Estimated by a model fitted to DFT

Task: estimate the estimated r²SCAN+rVV10 result for tantalum dioxide (100) deposited on strontium nitride bromide (10-14) (remark: this method failed a lab check: work of separation).
Answer: interface separation energy 0.65 J/m^2